At the ML-DFT (r2SCAN) level, CrSb2O6(SO4)2 in R-3 (at 300 K) shows an isotopically pure lattice thermal conductivity of 2.39 W/(m K).
At the ML-DFT (r2SCAN) level, RbBe2(BS3)F2 in R32 (at 300 K) shows an isotopically pure lattice thermal conductivity of 2.59 W/(m K).
According to ML-DFT (r2SCAN), ordered Ba1.5Sr0.5Si in Pmc21 (at 300 K) has an isotopically pure lattice thermal conductivity of 0.87 W/(m K).
According to ML-r2SCAN+U, Cs2FeF4 in I4/mmm (at 300 K) has an isotopically pure lattice thermal conductivity of 1.69 W/(m K).